Machine-learning estimates, not calculations

{"compound": "wurtzite AlN", "system": "substitutional Lu impurity at the Al site complexed with Cl at an interstitial site", "method": "ML-HSE06", "association energy (Lu_Al^0 + Cl_i^0 -> (Lu_Al–Cl_i)^0, isolated defects minus complex) [eV]": 0.56}
{"compound": "α-Al2O3", "space_group": "R-3c", "system": "substitutional Ge impurity at the Al site complexed with C at an interstitial site", "method": "ML-HSE06", "association energy (Ge_Al^1- + C_i^1- -> (Ge_Al–C_i)^2-, isolated defects minus complex) [eV]": 1.42}
{"compound": "alpha-quartz SiO2", "space_group": "P3221", "system": "Te on O's site next to interstitial F", "method": "surrogate HSE06", "association energy (Te_O^2+ + F_i^1+ -> (Te_O–F_i)^3+, isolated defects minus complex) [eV]": 2.6}
{"compound": "h-BN", "space_group": "P63/mmc", "system": "vacancy of B next to interstitial Mn", "method": "ML-estimated HSE06", "association energy (Fermi energy at the valence band edge, isolated defects minus complex) [eV]": 4.28}
{"compound": "baddeleyite (ZrO2)", "system": "substitutional Li impurity at the Zr site complexed with a substitutional Si impurity at the Zr site", "method": "ML-estimated HSE06", "association energy (Li_Zr^1- + Si_Zr^0 -> (Li_Zr–Si_Zr)^1-, isolated defects minus complex) [eV]": 1.13}
{"compound": "HfO2", "space_group": "Pca2_1", "system": "substitutional N impurity at the O site complexed with a substitutional S impurity at the O site", "method": "estimated HSE06", "association energy (Fermi energy at the conduction band edge, isolated defects minus complex) [eV]": -0.01}
{"compound": "rhombohedral LaAlO3", "space_group": "R-3c", "system": "substitutional Cl impurity at the O site complexed with Fe at an interstitial site", "method": "ML-predicted HSE06", "association energy (Cl_O^1+ + Fe_i^2+ -> (Cl_O–Fe_i)^3+, isolated defects minus complex) [eV]": -0.12}
{"compound": "beta-Si3N4", "system": "substitutional Be impurity at the Si site complexed with a substitutional Mg impurity at the Si site", "method": "surrogate HSE06", "association energy (Be_Si^1- + Mg_Si^2- -> (Be_Si–Mg_Si)^3-, isolated defects minus complex) [eV]": -0.57}
{"compound": "C", "space_group": "Fd-3m", "system": "interstitial Cr next to interstitial N", "method": "ML-HSE06", "association energy (Fermi energy at mid-gap, isolated defects minus complex) [eV]": 4}
{"compound": "bixbyite In2O3", "system": "substitutional Zr impurity at the In site complexed with Fe at an interstitial site", "method": "ML-estimated HSE06", "association energy (neutral defects, isolated defects minus complex) [eV]": 0.02}
{"compound": "4H-SiC", "space_group": "P6_3mc", "system": "substitutional Zn impurity at the C site complexed with O at an interstitial site", "method": "surrogate HSE06", "association energy (Fermi energy at the valence band edge, isolated defects minus complex) [eV]": 1.61}
{"compound": "zircon-type HfSiO4", "system": "substitutional Fe impurity at the Hf site complexed with a substitutional Sb impurity at the Si site", "method": "ML-estimated HSE06", "association energy (Fe_Hf^1- + Sb_Si^1+ -> (Fe_Hf–Sb_Si)^0, isolated defects minus complex) [eV]": 0.66}
{"compound": "zinc-blende GaAs", "system": "substitutional F impurity at the As site complexed with a substitutional Zr impurity at the Ga site", "method": "estimated HSE06", "association energy (neutral defects, isolated defects minus complex) [eV]": 1.01}
{"compound": "sinoite (Si2N2O)", "system": "substitutional Mg impurity at the Si site complexed with Fe at an interstitial site", "method": "ML-HSE06", "association energy (neutral defects, isolated defects minus complex) [eV]": 4.57}
{"compound": "CuAu-I ordered InGaAs2", "space_group": "P-4m2", "system": "Ge on In's site next to a vacancy of As, an ordered alloy", "method": "ML-HSE06", "association energy (Ge_In^1+ + V_As^1+ -> (Ge_In–V_As)^2+, isolated defects minus complex) [eV]": -0.33}
{"compound": "anatase (TiO2)", "system": "substitutional Zr impurity at the Ti site complexed with F at an interstitial site", "method": "ML-predicted HSE06", "association energy (Zr_Ti^0 + F_i^0 -> (Zr_Ti–F_i)^0, isolated defects minus complex) [eV]": 0.06}
{"compound": "C-type Sc2O3", "system": "substitutional F impurity at the O site complexed with a substitutional Na impurity at the Sc site", "method": "ML-estimated HSE06", "association energy (neutral defects, isolated defects minus complex) [eV]": 4.96}
{"compound": "alpha-SnO", "space_group": "P4/nmm", "system": "Nb on Sn's site next to W on Sn's site", "method": "estimated HSE06", "association energy (Fermi energy at the valence band edge, isolated defects minus complex) [eV]": -0.4}
{"compound": "hexagonal GaN", "system": "substitutional Li impurity at the Ga site complexed with a substitutional Nb impurity at the Ga site", "method": "surrogate HSE06", "association energy (neutral defects, isolated defects minus complex) [eV]": 5.29}
{"compound": "wurtzite BeO", "space_group": "P6_3mc", "system": "substitutional As impurity at the Be site complexed with a substitutional C impurity at the Be site", "method": "estimated HSE06", "association energy (As_Be^1+ + C_Be^0 -> (As_Be–C_Be)^1+, isolated defects minus complex) [eV]": 1.33}
{"compound": "diamond cubic Si", "space_group": "Fd-3m", "system": "As on Si's site next to Pd on Si's site", "method": "estimated HSE06", "association energy (As_Si^1+ + Pd_Si^1- -> (As_Si–Pd_Si)^0, isolated defects minus complex) [eV]": 0.77}
{"compound": "wurtzite ZnO", "system": "C at an interstitial site complexed with Li at an interstitial site", "method": "ML-predicted HSE06", "association energy (Fermi energy at the conduction band edge, isolated defects minus complex) [eV]": 0.42}
{"compound": "ZnTe", "space_group": "F-43m", "system": "substitutional Ti impurity at the Zn site complexed with H at an interstitial site", "method": "surrogate HSE06", "association energy (Fermi energy at the valence band edge, isolated defects minus complex) [eV]": -0.58}
{"compound": "cubic Y2O3", "system": "substitutional B impurity at the Y site complexed with a substitutional Li impurity at the Y site", "method": "surrogate HSE06", "association energy (B_Y^1+ + Li_Y^0 -> (B_Y–Li_Y)^1+, isolated defects minus complex) [eV]": 1.42}